Estimated by a model fitted to DFT

Within ML-estimated HSE06, the Ge_Zn-V_Ga complex in InGaZnO4 (P2/m) (an ordered alloy) (remark: shallow levels aren't counted) is found to have a transition level below conduction band (0/-1) of 1.85 eV. The As_O-Lu_Zr complex in m-ZrO2 was studied in estimated HSE06 (remark: shallow levels aren't counted), where its CBM-referenced depth of ε(+1/0) equals 2.71 eV.